{"compound": "orthorhombic CsHgSb", "space_group": "No. 61", "method": "ML-r2SCAN meta-GGA", "shear wave velocity [km s⁻¹]": 1.116}